Machine-learning estimates, not calculations

| crystal | method | remark | W_sep [J/m²] |
|---|---|---|---|
| F-43m GaSb(110) on Imma NiFe2O4(100) [spinel (110)] | ML-predicted r2SCAN+rVV10 | - | 1.48 |
| tetragonal Ir₃Si(001)/rhombohedral NaNO₃(101̄4) stack | ML-predicted r2SCAN+rVV10 | this method failed a lab check: work of separation | 0.63 |
| Sr(001) deposited on Sc-terminated ScB₂(112̄1) | ML-predicted r2SCAN+rVV10 | this method has passed no lab check, and failed one on pairs that react | 1.22 |
| Fd-3m LuRh2(110) on P63/mmc Ti(0001) | ML-predicted r2SCAN+rVV10 | - | 5.16 |